amorphous Sc85N15 oxide / ML-r2SCAN with HSE06's shift (remark: a learned potential made the glass; this method failed a lab check) / predicted Tauc-plot optical bandgap 4.4 eV